Machine-learning estimates, not calculations

P63/mmc V2GaC(10-10) on Im-3m Li(110)
functional: ML-estimated r²SCAN+rVV10
interface separation energy: 1.65 J m-2

tetragonal NbP(101)/β′-TaRu(101) stack
functional: ML-estimated r²SCAN+rVV10
interface separation energy: 4.02 J m-2

orthorhombic ZrPtGe(101)/cubic BaMoO₃(100) stack
functional: ML-estimated r²SCAN+rVV10
interface separation energy: 2.2 J m-2

B2 TiTc(110)/rock-salt MgO(100) stack
functional: ML-estimated r²SCAN+rVV10
remark: this method failed a lab check: work of separation
interface separation energy: 0.87 J m-2